Rough figures, taken from calculations and perturbed at random.

What does approximate r2SCAN (Ansatz, on VASP's structure, k points: 4, spin orbit: False) give for the ΦBn shift of In_Si at the a-Ti0.33Si0.67/Si contact (plane 2, site 2, 4 Si neighbours, sample 4)? about 0.21 eV.
The predicted triple donor level (3+/2+) above Ev for a Ga vacancy adjacent to Sn on the In site in ZnGaInO4 (P2/m, ordered alloy) (remark: Sn_In–v_Ga(+3) can rearrange into a lower defect; the host may rearrange around Sn_In–v_Ga(+3); Sn_In–v_Ga(+2) can rearrange into a lower defect; the host may rearrange around Sn_In–v_Ga(+2)), using approximate r2SCAN, is about -0.23 eV.
For B replacing Al or In at the interface of In0.5Al0.5As grown on InP(001) (1.43×10¹⁴ cm⁻²), the site-energy difference ΔE (In0.5Al0.5As interior − InP interior) expected from approximate r2SCAN is 0.1 eV.
Estimated ΦBn shift for Ga_Si at the a-Ni0.50Si0.50/Si contact (plane 2, site 3, 4 Si neighbours, sample 4) (approximate HSE06 (Ansatz, unrelaxed)): 0.4 eV.
Estimated unrelaxed W_sep for crystalline W3Zr on top of a-Al2O3 (remark: a learned potential made the glass) (approximate r2SCAN): 3.93 J/m2.
The approximate r2SCAN data give the E_rel (lowest found at r = 5.45 Å, q = 0, zero at the nearest pair) for a Sb substitutional adjacent to a B substitutional in Si as 0.14 eV.
For the valence band offset Ev(Bi2O2S) − Ev(Ba2PbO4) for an orthorhombic Bi2O2S (110)/tetragonal Ba2PbO4 (112) heterostructure, the approximate r2SCAN+rVV10 with HSE06 band edges value is about 1.24 eV.
For reference, the approximate r2SCAN complex binding energy for (B_Si-Si_N) (q = -2) from B_Si (q = -1) + Si_N (q = -1) (isolated defects minus complex) for a Si-on-N antisite defect adjacent to B on the Si site in β-Si3N4 (P63/m) (remark: B_Si–Si_N(-2) can rearrange into a lower defect; B_Si–Si_N can rearrange into a lower defect) is about 0.4 eV.
In the case of the SiGe (110)/AuZn interface (remark: this method failed its lab check), the EF − Ev at the interface from approximate r2SCAN with HSE06 band edges is about 0.28 eV.
Checked the approximate PBE0 complex binding energy for (Ca_Hf-Sr_Hf) (q = 0) from Ca_Hf (q = 0) + Sr_Hf (q = 0) (isolated defects minus complex) for Ca on Hf's site next to Sr on Hf's site in monoclinic HfO2 (P21/c) (remark: the host may rearrange around Ca_Hf–Sr_Hf(0); the host may rearrange around Ca_Hf(0); the host may rearrange around Sr_Hf(0)) and got 0.51 eV.
What does approximate HSE06 give for the complex binding energy for neutral defects (isolated defects minus complex) of a Cd vacancy adjacent to a Cd vacancy in CdTe (remark: v_Cd–v_Cd(0) can rearrange into a lower defect; the host may rearrange around v_Cd–v_Cd(0); v_Cd–v_Cd can rearrange into a lower defect)? about 1.10 eV.
The Em in the (0 0 1) plane that approximate r2SCAN assigns to vacancy-mediated La diffusion on the Ga sublattice in GaN (-3 charge state) is about 2.72 eV.
According to approximate HSE06 with spin–orbit coupling, the conduction band offset Ec(AlP0.6875Sb0.3125) − Ec(GaAs) for the GaAs/AlP1−xSbx (x = 0.3125) interface, coherently strained to (001)-oriented GaAs equals 0.0 eV.
The approximate dielectric-dependent hybrid with spin–orbit coupling result for the conduction band offset Ec(β-Al0.75Ga1.25O3) − Ec(β-Al0.25In0.25Ga1.5O3) of β-Al0.25In0.25Ga1.5O3/β-Al0.75Ga1.25O3 on β-Ga2O3(−201) is 0.40 eV.
Based on approximate HSE06, the segregation energy from bulk Si0.75Ge0.25 for substitutional Pb on Ge or Si sites at the Si0.75Ge0.25/Si(110) interface (1.19×10¹⁴ cm⁻²) (remark: the alloy is an ordered stand-in) is estimated at about 0.0 eV.
Turning to Nb on the Hf site adjacent to C on the O site in baddeleyite-type HfO2, the approximate HSE06 metastable acceptor level (0/1-) below Ec amounts to 2.81 eV.
Density functional theory with approximate r2SCAN puts the solute partitioning energy from silicon into Si0.75Ge0.25 for interfacial Li_i in Si0.75Ge0.25/Si(110) (1.19×10¹⁴ cm⁻²) (remark: the alloy is an ordered stand-in) at -0.09 eV.
Within approximate HSE06, the complex binding energy for neutral defects (isolated defects minus complex) for F on the O site adjacent to F on the O site in monoclinic ZrO2 (P21/c) comes to 0.48 eV.
